Estimates from a network trained on simulations for materials that may not exist (not first-principles results)

- amorphous 57.5In2O3–33.3ZnO–9.2Al2O3 (mol%): ML-r²SCAN+rVV10 (remark: a learned potential made the glass) material density 6.33 g/cm3
- amorphous Nb86Ga14 oxide: ML-r²SCAN+rVV10 (remark: a learned potential made the glass) material density 4.19 g/cm3
- a-Al0.89Sr0.11O0.708N0.492: ML-r²SCAN+rVV10 (remark: a learned potential made the glass) material density 3.29 g/cm3
- amorphous Si79Y12Al9 oxide: ML-r²SCAN+rVV10 (remark: a learned potential made the glass) material density 2.63 g/cm3
- amorphous 57TiO2–43ZrO2 (mol%): ML-r²SCAN+rVV10 (remark: a learned potential made the glass) material density 4.66 g/cm3
- amorphous Si50Ge21Se11Ag18: ML-r²SCAN+rVV10 (remark: a learned potential made the glass) material density 4.94 g/cm3
- amorphous Cr62Si28Lu10 oxide: ML-r²SCAN+rVV10 (remark: a learned potential made the glass) material density 4.03 g/cm3
- amorphous Co61La21Nb12Ta6 alloy: ML-DFT-r2SCAN (remark: a learned potential made the glass) material density 8.39 g/cm3
- amorphous 81.7TeO2–18.3Nb2O5 (mol%): ML-r²SCAN+rVV10 (remark: a learned potential made the glass) material density 5.23 g/cm3
- amorphous Nb55W27Co9Zr9 oxide: ML-r²SCAN+rVV10 (remark: a learned potential made the glass) material density 4.63 g/cm3
- a-Zr0.6Ga0.33W0.07O1.013N0.595: ML-r²SCAN+rVV10 (remark: a learned potential made the glass) material density 5.71 g/cm3
- amorphous Ni87Hf9Mo4 alloy: ML-DFT-r2SCAN (remark: a learned potential made the glass) material density 10.15 g/cm3
- a-Si0.53Ca0.31Nb0.16O1.098N0.448: ML-r²SCAN+rVV10 (remark: a learned potential made the glass) material density 3.24 g/cm3
- amorphous Zr93Si5Fe2 oxide: ML-r²SCAN+rVV10 (remark: a learned potential made the glass) material density 5.37 g/cm3
- amorphous 71.7SiO2–21.4CaO–7B2O3 (mol%): ML-r²SCAN+rVV10 (remark: a learned potential made the glass) material density 2.42 g/cm3
- amorphous 76SiO2–17GeO2–7CaO (mol%): ML-r²SCAN+rVV10 (remark: a learned potential made the glass) material density 2.57 g/cm3